Estimates for ideal, clean interfaces

{"formula": "I4/mcm Zr2Ni(101) on Pmc21 AlInN2(110) [wurtzite (10-10)]", "xc": "ML-r²SCAN+rVV10", "remark": "this method failed a lab check: work of separation", "work of separation W_sep [J m-2]": 2.9}
{"formula": "Fm-3m RbF(100) on I4/mmm Ba2HfS4(001)", "xc": "ML-r²SCAN+rVV10", "work of separation W_sep [J m-2]": 0.4}
{"formula": "TaAs(103) [I41md] on AgBr(100) [Fm-3m]", "xc": "ML-r²SCAN+rVV10", "remark": "this method failed a lab check: work of separation", "work of separation W_sep [J m-2]": 0.7}
{"formula": "Si3N4(10-10) [P31c] on LiO(11-20) [P63/mmc]", "xc": "ML-r²SCAN+rVV10", "work of separation W_sep [J m-2]": 3.3}
{"formula": "ScSe(100) [Fm-3m] on ZrRh3(110) [Pm-3m]", "xc": "ML-r²SCAN+rVV10", "work of separation W_sep [J m-2]": 3.2}
{"formula": "LaMg(110) [Pm-3m] on PtP2(110) [Pa-3]", "xc": "ML-r²SCAN+rVV10", "remark": "this method failed a lab check: work of separation", "work of separation W_sep [J m-2]": 3}
{"formula": "Os(10-11) [P63/mmc] on Cu15Si4(110) [I-43d]", "xc": "ML-r²SCAN+rVV10", "work of separation W_sep [J m-2]": 4.8}
{"formula": "Yb3Si5(10-11) [P-62m] on Hf5Te4(100) [I4/m]", "xc": "ML-r²SCAN+rVV10", "work of separation W_sep [J m-2]": 0.8}
{"formula": "Pm-3m ErMg(110) on Pm-3m BaSnO3(100)", "xc": "ML-r²SCAN+rVV10", "remark": "this method failed a lab check: work of separation", "work of separation W_sep [J m-2]": 3.4}
{"formula": "Fd-3m LaRh2(100) on Fm-3m YSe(100)", "xc": "ML-r²SCAN+rVV10", "work of separation W_sep [J m-2]": 2}
{"formula": "Fd-3m LuIr2(100) on I41md TaP(001)", "xc": "ML-r²SCAN+rVV10", "work of separation W_sep [J m-2]": 4.6}
{"formula": "BiTi8O7(010) [Cmmm] on Ir2Si(100) [Pnma]", "xc": "ML-r²SCAN+rVV10", "work of separation W_sep [J m-2]": 3.4}